HfYScLaSe6 in R3
functional: ML-r2SCAN
incompressibility: 59 GPa

Pa10Sr3Ba2O30 in P1
functional: ML-HSE06
estimated band gap: 4.43 eV

amorphous C59H25La11N5 at 2.179 g/cm³
functional: ML-r2SCAN+rVV10
remark: a learned potential made the glass
Young's modulus (Y): 151 GPa

50.6TeO2-20.5Al2O3-28.9SrO glass (mol%)
functional: ML-r2SCAN
remark: a learned potential made the glass
estimated band gap (tail states included): 2.96 eV

InNi6Te2 in I4mm
functional: ML-r2SCAN
heat of formation: -0.11 eV atom⁻¹

Zr2MnMgO6 in R3
functional: ML-HSE06
elastic shear modulus: 71 GPa

Cd2Ca3As2S2 in R-3m
functional: ML-r2SCAN
ε_elec from r2SCAN: 7.37

CaCd4O5 in I4/m, Ca–Cd antisite pair, charge: 0
functional: ML-r2SCAN
total energy change on exchanging the positions of two nearby atoms: 0.04 eV